rhombohedral LuGaCr2O6 (R3) by ML-r2SCAN+U → effective hole mass 5.9 m0